rhombohedral Ga2AgGe2Bi6At in R-3m was studied in ML-r2SCAN+rVV10, where its compression modulus equals 37 GPa.
Within ML-DFT (r2SCAN), tetragonal PtCo4Sc5 in P4/mmm is found to have a compression modulus of 110 GPa.